Machine-learning estimates, not calculations

[estimated r²SCAN+rVV10] Cr₃C₂ (001)/WC (10-11) interface: work of separation = 5.37 J/m²